Estimated by a model fitted to DFT

compound & system & method & remark & E$_{CBM}$ - E(0/+) [eV] \\
\hline
m-HfO$_2$ & interstitial Cu paired with a P-on-O substitution & surrogate HSE06 hybrid DFT & shallow levels aren't counted & 3.11 \\